A fitted model's guesses.

N10Pt6B (space group Pmmm) / ML-r2SCAN / density 12.5 g/cm³
NiMo5Ta6 (space group Immm) / ML-r2SCAN / daylight through a 10 nm film 16.1 %
Zn2Au5Ba (space group Immm) / ML-r2SCAN / interband ε2 (3 eV) 5.32
Tb2MnNi6 (space group Fm-3m) / ML-r2SCAN / Poisson ratio 0.336
BaTa2O6 (space group P-31m) / ML-r2SCAN / elastic constant (C33) 97 GPa
WMgCa2O6 (space group I4/m), Ca on the Mg site (Ca_Mg) / ML-r2SCAN with HSE06 band edges (remark: further charges may be stable) / transition level below conduction band (+1/0) 3.78 eV
Al2CO (space group I-42d) / ML-r2SCAN / electronic polarisability 6.14 Å³ per formula unit
V2BeO6 (space group P4_2/nmc) / ML-r2SCANh, of the electrons alone, at long wavelengths / refractive index 1.95
Co2Ca5Sr5O4 (space group C2/m) / ML-r2SCAN / mean interband ε2 from 800 to 2500 nm 15.4
V7Zn6Ga7CuP42Ir (space group C2/m) / ML-r2SCAN / hydrostatic bulk modulus 96 GPa
Sc8As3PSe4 (space group R-3m) / ML-r2SCAN+rVV10 / elastic constant (C12) 44 GPa
CoScAs2 (space group P4/nmm) / ML-r2SCAN / states at the Fermi level 0.472 per eV per atom
In4LaCa3 (space group P4/mmm) / ML-r2SCAN / interband ε2 (0.5 eV) 46
Cu4La4O4Se3Te (space group P4mm) / ML-r2SCAN / strongest infrared line's intensity 4524 km/mol
TiPt12In3 (space group Im-3m) / ML-r2SCAN / colour CIELAB (L*) 85.0
Mg(NO3)2 (space group Pa-3) / ML-r2SCAN+U / mean sound speed 2.91 km/s